Approximate values from a learned model for known or invented materials (not simulated directly)

ML-DFT (r2SCAN) predicts that TaMo2C2N in Amm2 has an intrinsic resistivity at 300 K of 23.7 μΩ·cm.

ML-r2SCAN+rVV10 gives a film of cubic LiZn(110) on monoclinic Ta2O5(111) (remark: this method failed a lab check) an ideal work of separation of 1.33 J m-2.

ML-r2SCAN+rVV10 with HSE06 band edges predicts that a film of Au(001) on MgWO4(010) has an Ec − EF at the interface of 1.54 eV.

ML-DFT (r2SCAN) predicts that ScAl14Zn17Cu2Ni7 in P-3 has a predicted electronic band gap of 0.00 eV.